Machine-learning estimates, not calculations

estimated r²SCAN+rVV10 gives fcc Pt(100) on an orthorhombic Ru4Si3(001) substrate a work of separation of 4.38 J/m².
estimated r²SCAN+rVV10 predicts that Mo(110) on LiTaO3(11−20) (lithium niobate structure) (remark: this method failed a lab check: a work of adhesion's change between two substrates) has a work of separation of 2.1 J/m².
estimated r²SCAN+rVV10 gives Fm-3m NbC(100) on Fm-3m YP(100) a work of separation of 1.07 J/m².
estimated r²SCAN+rVV10 gives tetragonal TaP(103) on an orthorhombic Sr2SnS4(010) substrate (remark: this method failed a lab check: work of separation) a work of separation of 0.65 J/m².
estimated r²SCAN+rVV10 gives I4/mmm VNi3(001) on R-3m KLaO2(10-14) (remark: this method failed a lab check: work of separation) a work of separation of 1.44 J/m².
estimated r²SCAN+rVV10 predicts that trigonal Sc2C(10-10) on a monoclinic LaTaO4(001) substrate (remark: this method failed a lab check: work of separation) has a work of separation of 2.44 J/m².
estimated r²SCAN+rVV10 gives La(111) on LaPO4(010) (monazite structure) (remark: this method failed a lab check: a work of adhesion's change between two substrates) a work of separation of 0.96 J/m².
estimated r²SCAN+rVV10 gives cubic AlAs(110) on a cubic SrS(100) substrate a work of separation of 0.39 J/m².
estimated r²SCAN+rVV10 predicts that D03 LaMg3(100) on a tetragonal TiAlN2(110) [rock salt (100)] substrate has a work of separation of 1.02 J/m².
estimated r²SCAN+rVV10 gives rhombohedral PtTe(0001) on a hexagonal Hf5Si3(0001) substrate a work of separation of 2.19 J/m².
estimated r²SCAN+rVV10 predicts that cubic Ca(100) on a cubic CaTe(100) substrate (remark: this method failed a lab check: work of separation) has a work of separation of 0.55 J/m².
estimated r²SCAN+rVV10 predicts that hexagonal TiB2(0001) on a rhombohedral Sb2TeSe2(0001) substrate (remark: this method failed a lab check: work of separation) has a work of separation of 2.88 J/m².
estimated r²SCAN+rVV10 gives cubic ScSb(100) on a pyrite-type PdAs2(100) substrate a work of separation of 1.4 J/m².
estimated r²SCAN+rVV10 gives NaCl-type ThGe(100) on a cubic YMg(100) substrate a work of separation of 1.98 J/m².
estimated r²SCAN+rVV10 predicts that cubic Sc3InN(110) on an orthorhombic ScGe(111) substrate has a work of separation of 1.88 J/m².
estimated r²SCAN+rVV10 gives tetragonal V8N(110) on a stannite Cu2CdGeTe4(110) substrate (remark: this method failed a lab check: work of separation) a work of separation of 2.93 J/m².